Surrogate-model predictions

cubic Y2O3 (space group Ia-3), complex of Cl occupying one O site and an extra Co atom between lattice sites at nearest-neighbour separation
functional: ML-HSE06
binding energy (positive if they attract) (Cl_O(0) + Co_i(0) → Cl_O–Co_i(0)): 0.53 eV

Si-I, Au in place of one Si atom next to an extra, interstitial N atom
functional: ML-HSE06
binding energy evaluated at mid-gap: 1.46 eV

4H-SiC, Al_Si-Cr_Si pair
functional: surrogate HSE06
association energy for Al_Si(-1) + Cr_Si(-1) → Al_Si–Cr_Si(-2): -0.42 eV

zinc-blende ZnS, iodine at a sulfur site paired with a tin atom occupying a zinc site
functional: ML-predicted HSE06
association energy for I_S(+1) + Sn_Zn(0) → I_S–Sn_Zn(+1): 0.36 eV